Within ML-r2SCAN with HSE06 band edges, an O substitutional on As (OAs) in calcium copper arsenide CaCuAs [P6₃/mmc] (remark: further charges may be stable) is found to have a (−/0) CTL above the VBM of 0.12 eV.
Within ML-r2SCAN with HSE06's shift, glassy TiO₂-ZrO₂-SiO₂-Y₂O₃ (molar ratio 50.5:34:12.4:3.1) (remark: a learned potential made the glass; this method failed a lab check) is found to have a predicted Tauc gap of 4.28 eV.
Within ML-r2SCAN+rVV10 with HSE06 band edges, the Al(100)/ScPO₄(100) interface (remark: this method failed a lab check) is found to have an n-type SBH of 1.59 eV.
SrIr2Al9 [Cmc21] was studied in ML-r²SCAN, where its shear modulus equals 63 GPa.
Within ML-r²SCAN, Ba₂SiO₄ (barium orthosilicate) [Pnma] is found to have a shear modulus of 37.3 GPa.
Within ML-r2SCAN+rVV10, C₁₀H₉Cl₂N₃O₅ [P1̄] is found to have a ΔHf of -0.28 eV/atom.
A dilute Cu solute in P (phosphorus) [R3̄m] was studied in ML-r2SCAN+rVV10, where its ΔH_sol (elemental solute reference) equals 0.88 eV.
Within ML-r²SCAN, the Ag₂HgSiSe₂S₂(100) surface [C2] is found to have an IP of 5.24 eV.
Within ML-r²SCAN, scheelite hafnium germanate (for T = 300 K) is found to have a phonon thermal conductivity of the isotopically pure crystal of 12.8 W/m·K.
SrIn₂P₂(0001)/Sb₂AsS₂(201̄) was studied in ML-r2SCAN+rVV10 (remark: this method failed a lab check), where its interface separation energy equals 0.98 J/m².
the sodium calcium rhenium nitride Na₃CaReN₁₂ [Cm] was studied in ML-r2SCAN, averaged at 300 K, over all directions, where its average hole effective mass equals 8.2 m_0.
the barium calcium niobium fluoride BaCa₇Nb₈F₄₈ [P1] was studied in ML-r²SCAN, where its valence-band hole effective mass equals 33 m_0.
MnFe₃Sb₂P₄O₁₉ [P1̄] was studied in ML-r2SCAN+U (remark: without LO-TO splitting), where its highest Γ-point phonon frequency equals 1182 cm⁻¹.
the terbium nickel antimonide TbNi₂Sb₂ [P4/nmm] was studied in ML-r²SCAN, where its bulk modulus equals 111 GPa.
Within ML-r²SCAN, the (001) surface of Ca-Fe-In compound Ca₅Fe₈In₅ [C2/m] is found to have an adsorption energy E_ads of Cl at the r2SCAN level of -2.66 eV.
Rh(100)/tetragonal BaTiO₃(100) was studied in ML-r2SCAN+rVV10 (remark: this method failed a lab check), where its interface separation energy equals 2.26 J/m².
the barium aluminum molybdenum oxide Ba₃Al₂MoO₉ [P6̄] was studied in ML-r2SCAN+U, where its predicted bandgap energy equals 2.52 eV.
A neutral O vacancy (VO) in Ag₂InBO₄ [I4̄] (at the O-rich extreme) was studied in ML-r²SCAN, where its formation energy E_f equals 2.56 eV.
Within ML-r²SCAN, the CdBAlAs₂Se(112̄2) surface [P3m1] is found to have a surface energy γ of 0.64 J/m².
A dilute Mn solute in Zr (zirconium) [P6/mmm] was studied in ML-r²SCAN, where its ΔH_sol (elemental solute reference) equals 0.37 eV.
PtGe₃O₈ [Immm] was studied in ML-r²SCAN, where its direction-averaged coefficient of linear thermal expansion (CLTE) at 300 K equals 4.8 ppm/°C.
the Mn₃Si₃Ga₂(0001) surface [R3m] was studied in an ML model of the study of adsorption in HSE06+D4 (starting from r2SCAN's structures), where its E_ads(F) from HSE06+D4 equals -0.95 eV.
V on Np's site in Li2LaNpO6 [R-3] was studied in ML-r2SCAN with HSE06 band edges (remark: further charges may be stable), where its (0/+) CTL above the VBM equals 1.31 eV.
the Y-Pt-Pb compound Y₂Pt₉Pb [P4/mmm] was studied in ML-r²SCAN, where its ΔHf equals -0.73 eV/atom.
SrO₂·8H₂O [P2/c] was studied in ML-r2SCAN and HSE06, where its static k value equals 6.42.
Within ML-r²SCAN, PbMg(TeO₃)₂ [P1̄] is found to have an ion-clamped dielectric constant (r²SCAN) of 4.31.
Within ML-r²SCAN, the NaBaB₅O₉(110) surface [P2₁/c] is found to have a surface energy γ of 0.66 J/m².
Within ML-G0W0 with spin-orbit coupling, AlGeBr₃ [P2₁/c] is found to have a predicted bandgap energy of 3.91 eV.
Within ML-r²SCAN, AuIn₂/AlSb(001) is found to have an interface energy per unit area of 0.53 J/m².
glassy PbO-ZrO₂-Nb₂O₅ (molar ratio 44.3:42:13.6) was studied in ML-r2SCAN+rVV10 (remark: a learned potential made the glass), where its per-atom formation energy equals -2.75 eV/atom.
Within ML-r²SCAN, NaHgSbSe₃ [Cc] is found to have an ion-clamped dielectric constant (r²SCAN) of 7.92.
CuCd(SO4)2 [Pm] was studied in ML-r2SCAN+U, where its valence-band hole effective mass equals 4.7 m_0.